A machine-learned model estimated all of the following values to approximate the stated functional; they are not calculations or measurements. Some random noise has been added.

Estimated r2SCAN predicts the relaxed film-substrate work of separation for a layer of W(110) on a substrate of C-ended W2C(110) (ζ-Fe2N structure) with 3.8 atoms of Mg per square nanometre sandwiched between them (remark: not checked against measurements) to be 2.70 J/m².
Estimated HSE06 neutral binding energy (referenced to the two isolated neutral defects, positive if pairing is favoured) for Al on the Si sublattice as a nearest neighbour of a substitutional Co atom in Si (Fd-3m): 0.42 eV.
Estimated HSE06 | the S4V complex in germanium with an extra Fe atom between lattice sites attached | trapping energy (energy released when the neutral cluster binds one more neutral interstitial) | about 1.9 eV
Estimated HSE06 | the SeMg3V complex in germanium | total binding energy (fully separated minus clustered, neutral charge states throughout) | 5.3 eV
System: the RuAl(110)/tungsten carbide-type MoC(10-10) stack with Ti at 10.9 atoms per nm² between the layers (remark: not checked against measurements); functional: estimated r2SCAN; relaxed work of separation (cost per unit area of detaching the film, with the impurity on the more favourable face): about 4.5 J/m².
Result for Cr at an interstitial site immediately neighbouring Al at an interstitial site in Ge (remark: all defects neutral), estimated HSE06 level, binding energy: 1.29 eV.
For Sb on a host lattice site located at the Si(001)/amorphous Sc0.9Hf0.1O1.55 boundary (remark: an idealized interface; a learned potential made the glass), estimated r2SCAN gives the interface segregation energy as about -0.3 eV.
For a system consisting of the Bi(0001)-on-NiSi2(110) (fluorite structure) interface carrying Cl at a dose of 1.4e15 cm^-2 (remark: this method has passed no lab check, and failed one on pairs that react), the estimated r2SCAN+rVV10 relaxed interfacial work of separation is about 1.16 J/m2.
